amorphous Nb74Al23Sb3 oxide
functional: ML-r²SCAN with HSE06's shift
remark: a learned potential made the glass; this method failed a lab check
estimated optical band gap E_g from the Tauc plot: 4.2 eV

In0.8125Ga0.1875As/MgSe0.9375Te0.0625 on InP(001)
functional: ML-HSE06+SOC
remark: this method failed a lab check
VBM of In0.8125Ga0.1875As relative to MgSe0.9375Te0.0625: 1.5 eV

ML Bi2Te3 in contact with TiTe2
functional: ML-r²SCAN+rVV10 with HSE06 band edges
remark: this method failed a lab check
Schottky barrier Φ_n: -0.1 eV

cubic Dy2O7Ti2 in Fd-3m, Ti_i defect, in the growth environment that most promotes this defect
functional: ML-r²SCAN with HSE06 band edges
remark: further charges may be stable
E_form (E_F at midgap): -1.1 eV

orthorhombic Al2Ge6Sc3Y3 in Pbca
functional: ML-DFT-HSE06
estimated band gap E_g: 0.0 eV

monoclinic Bi5Cl15Ga3Tc in P2_1/c
functional: ML-r²SCAN+rVV10
hole eff. mass: 6 m_0

tetragonal F8Hg2Pb in I-42m
functional: ML-DFT-r2SCAN
average electron effective mass: 0.4 m_0

monoclinic KVO2(SeO4)·3H2O(001) surface in P2_1, from the bulk band edges
functional: ML-DFT-HSE06
valence band maximum below the vacuum level: 8.6 eV

monoclinic O6RbScSrW in P2_1
functional: ML-DFT-r2SCAN
estimated band gap E_g: 3.1 eV

bilayer Pd2Te5
functional: ML-r²SCAN+rVV10
remark: this method failed a lab check
ideal work of separation: 0.61 J m-2

non-crystalline Ge24Te27Se49
functional: ML-DFT-r2SCAN
remark: a learned potential made the glass
static k value: 12

monoclinic Ba9F8O8Sn3 in C2/c
functional: ML-DFT-HSE06
estimated band gap E_g: 3.3 eV

amorphous P27Ga10Se63
functional: ML-r²SCAN+rVV10
remark: a learned potential made the glass
density: 3.9 g/cc

triclinic CrMg2Np3O16Rb2Ti in P-1
functional: ML-DFT-r2SCAN
average electron effective mass: 10 m_0

non-crystalline 52La2O3·37Nb2O5·11Sc2O3
functional: ML-r²SCAN with HSE06's shift
remark: a learned potential made the glass; this method failed a lab check
estimated optical band gap E_g from the Tauc plot: 4.7 eV

AlRe3O12 in R3
functional: ML-DFT-r2SCAN
shear modulus: 16 GPa

rhombohedral ordered Sn0.5Ge0.5F3 in R-3
functional: ML-r²SCAN+U
hole eff. mass: 2.6 m_0

non-crystalline 65.3Al2O3·34.7MgO
functional: ML-r²SCAN+rVV10
remark: a learned potential made the glass
E-modulus: 147 GPa

orthorhombic Al3BBeMgO8 in Pmn2_1
functional: ML-DFT-r2SCAN
shear modulus: 133 GPa

tetragonal AgPSe4Sn2(001) surface in I-42m, from the bulk band edges
functional: ML-DFT-r2SCAN
valence band maximum below the vacuum level: 4.7 eV

Hf2ZnNiAgPS8 in P-1, at 300 K
functional: ML-DFT-r2SCAN
lattice thermal conductivity without isotope scattering: 1.3 W m-1 K-1

orthorhombic CaGaF5·2H2O in Imma
functional: ML-r²SCAN+U
remark: without LO-TO splitting
highest-frequency Γ mode without LO–TO splitting: 3735 cm^-1

Zn2BeWN4 in P21/m
functional: ML-DFT-r2SCAN
bulk modulus B: 157 GPa

Ru(0001) on MgAl2O4(001) (spinel structure)
functional: ML-r²SCAN+rVV10
remark: this method failed a lab check
work of separation W_sep: 0.9 J m-2